La2Al2S (P4/mmm)
functional: ML-r2SCAN
interband contribution to ε_2 at 1 eV: 23

BeCo2Ti (Amm2, no. 38)
functional: ML-r2SCAN
interband contribution to ε_2 at 1 eV: 35